According to ML-DFT (r2SCAN), SrTiO3 (strontium titanate) (Pm-3m) (remark: without LO-TO splitting) has a highest optical phonon frequency at Γ of 548 1/cm. At the ML-r²SCAN+U level, NiV2O6 (nickel metavanadate) (P2_1) (remark: without LO-TO splitting) shows a highest optical phonon frequency at Γ of 933 1/cm.